Task: estimate the ML-r2SCAN meta-GGA result for the strontium lanthanum scandium oxide SrLaScO4 (Pca2_1).
Answer: Debye temp. 467 K